{"compound": "Cu3(SeO3)2Br2", "space_group": "C2/m, No. 12", "method": "ML-r2SCAN+U", "effective mass of a hole (m*h) [m_0]": 2.83}
{"compound": "ScMgN2", "space_group": "P63/mmc", "system": "neutral N vacancy, N-rich", "method": "ML-DFT (r2SCAN)", "energy of formation [eV]": -0.43}
{"compound": "Ag3GaIn(11-1) surface", "space_group": "P-1, No. 2", "method": "ML-DFT (r2SCAN)", "workfunction [eV]": 4.27}
{"compound": "cubic CsH(100)/hexagonal BaTiSi3O9(11-20) stack", "method": "ML-r2SCAN+rVV10 with HSE06 band edges", "valence-band offset (CsH minus BaTiSi3O9) [eV]": 3.64}
{"compound": "NbNi3 on AlN(000-1)", "method": "ML-r2SCAN with HSE06 band edges", "remark": "this method failed a lab check", "ΦBn [eV]": 2.55}
{"compound": "SrCo3Cu", "space_group": "P2_1/m, No. 11", "method": "ML-DFT (r2SCAN)", "modulus of rigidity (G) [GPa]": 31.9}
{"compound": "ScAlCr4S8", "space_group": "F-43m", "method": "ML-DFT (r2SCAN)", "remark": "without LO-TO splitting", "top zone-centre optical mode [cm-1]": 391}
{"compound": "BaCa4Al2Zn12Pd5(111) surface", "space_group": "P-4, No. 81", "method": "an ML model of the study of adsorption in HSE06 (starting from r2SCAN's structures)", "CO adsorption energy (HSE06) [eV]": -0.95}
{"compound": "CaNb6Ga", "space_group": "I4/mmm", "system": "(001) surface", "method": "ML-DFT (r2SCAN)", "surface energy [J/m2]": 0.64}
{"compound": "Ba3CaGeSb(110) surface", "space_group": "Cmmm, No. 65", "method": "ML-DFT (r2SCAN)", "surface energy [J/m2]": 0.44}
{"compound": "Ba2SrGe3As6", "space_group": "P321, No. 150", "system": "at 300 K", "method": "ML-r2SCAN+rVV10", "monoisotopic lattice thermal conductivity [W m-1 K-1]": 1.26}
{"compound": "Nd2AgSb2O", "space_group": "C2/m, No. 12", "method": "ML-DFT (r2SCAN)", "free-carrier plasma frequency [eV]": 1.48}
{"compound": "PtTi6N4", "space_group": "Cmcm", "method": "ML-DFT (r2SCAN)", "ρ(300 K) [μΩ cm]": 54}
{"compound": "cubic BaZrO3(110) on top of cubic KBr(100)", "method": "ML-r2SCAN+rVV10", "remark": "this method failed a lab check", "interfacial work of separation [J/m2]": 0.43}
{"compound": "a-Se51Sb36Ge13", "method": "ML-r2SCAN+rVV10", "remark": "a learned potential made the glass", "Young modulus [GPa]": 21.6}
{"compound": "Hf2Sc3Co3As3N4", "space_group": "P4/nmm, No. 129", "method": "ML-DFT (r2SCAN)", "modulus of rigidity (G) [GPa]": 89}
{"compound": "BaYCuSe3", "space_group": "Cmcm", "system": "Tb on Ba's site, in the growth that favours it most", "method": "ML-r2SCAN+rVV10 with HSE06 band edges", "remark": "further charges may be stable", "defect formation energy E^f for a mid-gap Fermi level [eV]": 0.99}
{"compound": "cubic PrCd(100) contact to SiC(100) (F-43m)", "method": "ML-r2SCAN+rVV10 with HSE06 band edges", "remark": "this method failed a lab check; 4f levels left out", "ΦBn [eV]": 0.49}
{"compound": "two-layer Li2Pd(OH)6", "method": "ML-r2SCAN+rVV10", "remark": "this method failed a lab check", "work of adhesion [J/m2]": 0.684}
{"compound": "BaCo4Sb2O12", "space_group": "I4/m, No. 87", "system": "Ba_Sb–Sb_Ba double antisite, charge: 0", "method": "ML-r2SCAN+U", "antisite pair formation energy (nearby sites) [eV]": 6.86}
{"compound": "NiSe3O9(10-1) surface", "space_group": "Cc, No. 9", "method": "ML-r2SCAN+U", "surface energy [J/m2]": 0.34}
{"compound": "I4/mmm OsAl2(001) on Pmn21 Cu2MgSiSe4(110)", "method": "ML-r2SCAN+rVV10", "remark": "this method failed a lab check", "interfacial work of separation [J/m2]": 1.20}
{"compound": "C9H8MnO6(102) surface", "space_group": "P2_1, No. 4", "method": "ML-r2SCAN+rVV10", "ionization energy [eV]": 4.72}
{"compound": "tetragonal VNi3(112) contact to cubic InP(110)", "method": "ML-r2SCAN+rVV10 with HSE06 band edges", "remark": "this method failed a lab check", "ΦBn [eV]": 0.18}
{"compound": "amorphous La42Ta41B17 oxide", "method": "ML-r2SCAN+rVV10", "remark": "a learned potential made the glass", "energy of formation [eV atom⁻¹]": -3.32}
{"compound": "a-S53As23Si15Se9", "method": "ML-r2SCAN+D3", "remark": "a learned potential made the glass", "ΔEf [eV atom⁻¹]": -0.29}
{"compound": "a-Si0.51Y0.42Sc0.07O1.19N0.38", "method": "ML-hybrid DFT (HSE06)", "remark": "a learned potential made the glass", "estimated E_gap (incl. tail states) [eV]": 4.53}
{"compound": "Li4SrP2", "space_group": "R-3m, No. 166", "system": "Ge_{P}", "method": "ML-hybrid DFT (HSE06)", "remark": "further charges may be stable", "charge-state transition level (+/0) referenced to the VBM [eV]": 0.19}
{"compound": "LaSc2Si5Ni6", "space_group": "R3", "method": "ML-DFT (r2SCAN)", "K0 [GPa]": 145}
{"compound": "Sr0.5Pb0.5TiO3/La0.5Bi0.5ScO3 on NdScO3(001)", "method": "an ML model of a dielectric-dependent hybrid with spin–orbit coupling", "remark": "this method failed a lab check", "valence-band offset (Sr0.5Pb0.5TiO3 minus La0.5Bi0.5ScO3) [eV]": 0.19}
{"compound": "Ba9Ca5Al3In3Au3", "space_group": "Cmmm, No. 65", "method": "ML-DFT (r2SCAN)", "free-carrier plasma frequency [eV]": 1.71}
{"compound": "MgFe5Ti(PO4)6", "space_group": "P1", "method": "ML-r2SCAN+U", "effective mass of a hole (m*h) [m_0]": 42}